Ca6Rh2Pd (Immm, no. 71) / ML-DFT (r2SCAN) / atomisation energy per atom 3.43 eV atom⁻¹
Mg6SbIn (P4/mmm, no. 123) / ML-DFT (r2SCAN) / atomisation energy per atom 2.06 eV atom⁻¹
MgMoIr2 (P4/mmm, no. 123) / ML-DFT (r2SCAN) / atomisation energy per atom 5.75 eV atom⁻¹
LuVS3 (P21, no. 4) / ML-r²SCAN+rVV10 / atomisation energy per atom 5.47 eV atom⁻¹
ZrTiSe (P4/nmm, no. 129) / ML-r²SCAN+rVV10 / atomisation energy per atom 5.59 eV atom⁻¹
Na4Y3InTe12P8S12 (P-1, no. 2) / ML-r²SCAN+rVV10 / atomisation energy per atom 3.64 eV atom⁻¹
Zr4Os8Rh3B (Pm-3m, no. 221) / ML-DFT (r2SCAN) / atomisation energy per atom 7.29 eV atom⁻¹
Ca2YZrAs4 (P2/m, no. 10) / ML-DFT (r2SCAN) / atomisation energy per atom 4.61 eV atom⁻¹
Zr9C8O2 (R-3m, no. 166) / ML-r²SCAN+rVV10 / atomisation energy per atom 7.76 eV atom⁻¹
Sr2SiO4 (Pna21, no. 33) / ML-DFT (r2SCAN) / atomisation energy per atom 6.08 eV atom⁻¹
Bi2CrS6 (Aea2, no. 41) / ML-r²SCAN+rVV10 / atomisation energy per atom 3.36 eV atom⁻¹
RbNb3Fe3Ge2 (C2/m, no. 12) / ML-DFT (r2SCAN) / atomisation energy per atom 4.71 eV atom⁻¹
Hf2Pd2InGe (I-42d, no. 122) / ML-DFT (r2SCAN) / atomisation energy per atom 5.16 eV atom⁻¹
KCuSbTe3 (Cmcm, no. 63) / ML-r²SCAN+rVV10 / atomisation energy per atom 2.95 eV atom⁻¹
Sc4Ru3Sn (P4/mmm) / ML-DFT (r2SCAN) / atomisation energy per atom 5.43 eV atom⁻¹
K4Rb8Te3H4Se (P21, no. 4) / ML-DFT (r2SCAN) / atomisation energy per atom 2.27 eV atom⁻¹
Cr2CuPd3Pt3 (Imm2) / ML-DFT (r2SCAN) / atomisation energy per atom 4.70 eV atom⁻¹
Mg2Ru (I4/mmm, no. 139) / ML-DFT (r2SCAN) / atomisation energy per atom 3.30 eV atom⁻¹
Na2Si12Pd3Pt3 (I4/mmm, no. 139) / ML-DFT (r2SCAN) / atomisation energy per atom 4.76 eV atom⁻¹
Co7Cl8 (Fm-3m) / ML-DFT (r2SCAN) / atomisation energy per atom 3.42 eV atom⁻¹
Sc4Co2CuTa (R-3m) / ML-DFT (r2SCAN) / atomisation energy per atom 4.80 eV atom⁻¹
Eu8Y16Hf3Ta2V4 (C2/m, no. 12) / ML-DFT (r2SCAN) / atomisation energy per atom 4.08 eV atom⁻¹
Y3Co13B2 (P6/mmm, no. 191) / ML-DFT (r2SCAN) / atomisation energy per atom 4.95 eV atom⁻¹
Ta36HgH17Zn18 (P-6m2, no. 187) / ML-DFT (r2SCAN) / atomisation energy per atom 4.99 eV atom⁻¹
Rb3LaSb2O6 (P-3m1, no. 164) / ML-r²SCAN+rVV10 / atomisation energy per atom 4.62 eV atom⁻¹
Nb32IrSe31 (Cm, no. 8) / ML-DFT (r2SCAN) / atomisation energy per atom 5.44 eV atom⁻¹
Ba2BO3 (P63mc, no. 186) / ML-DFT (r2SCAN) / atomisation energy per atom 5.90 eV atom⁻¹
Rb2BiNpO6 (Fm-3m, no. 225) / ML-DFT (r2SCAN) / atomisation energy per atom 4.75 eV atom⁻¹
LiVO3 (R-3c, no. 167) / ML-r²SCAN+rVV10 / atomisation energy per atom 5.53 eV atom⁻¹
PaSnTe (I4/mmm) / ML-r²SCAN+rVV10 / atomisation energy per atom 5.01 eV atom⁻¹
Sc2Ta4Zn3C3 (C2/c, no. 15) / ML-DFT (r2SCAN) / atomisation energy per atom 6.17 eV atom⁻¹
RuW4Si9P (I4mm) / ML-DFT (r2SCAN) / atomisation energy per atom 5.86 eV atom⁻¹